RaGe4O9 [P321], missing O atom (v_{O}), in the growth that favours it most / ML-r2SCAN with HSE06 band edges (remark: further charges may be stable) / formation energy with the Fermi level at midgap: 0.51 eV